ZnCu2Ge (P63/mmc) by ML-r2SCAN meta-GGA → predicted E_gap 0.00 eV
ZrSn4 (Ccce, #68) by ML-r2SCAN meta-GGA → predicted E_gap 0.00 eV